Surrogate-model predictions for materials that may not exist.

formula, symmetry, theory, estimated E_gap [eV]
Lu2HfCO2, P63/mmc, ML-DFT-LDA, 0.00
triclinic C9H15AlN8, P-1, ML-r2SCAN+rVV10, 4.53
orthorhombic ordered Hf0.5Zr0.5Rh, Amm2, ML-r2SCAN meta-GGA, 0.00
tetragonal Hf4In5Co3Te4Rh2, P4/nmm, ML-r2SCAN meta-GGA, 0.00
triclinic barium strontium magnesium arsenide (Ba3SrMg2As6), P1, ML-r2SCAN meta-GGA, 0.30
orthorhombic lead copper iodide (Pb3CuI4), Pmn21, ML-r2SCAN meta-GGA, 0.69
orthorhombic Y-Sn compound Y5Sn13, Immm, ML-r2SCAN meta-GGA, 0.00
orthorhombic Ca3Y2Ge6Au6, Imm2, ML-r2SCAN meta-GGA, 0.00